Estimates for ideal, clean interfaces

- Cmcm InPO4(011) on Cm AlGa3N4(010) [wurtzite (11-20)]: ML-estimated r2SCAN+rVV10 work of separation 1.4 J/m²
- V8N(100) deposited on TaS2(0001): ML-estimated r2SCAN+rVV10 work of separation 3.2 J/m²
- Pm-3n Nb3Au(100) on Im-3m Ta(110): ML-estimated r2SCAN+rVV10 work of separation 4.7 J/m²
- LaCd(111) deposited on SrIn2O4(100): ML-estimated r2SCAN+rVV10 (remark: this method failed a lab check: work of separation) work of separation 3.1 J/m²
- P6/mmm BaAg5(11-21) on Pmmn Cu3Sn(001): ML-estimated r2SCAN+rVV10 work of separation 1.6 J/m²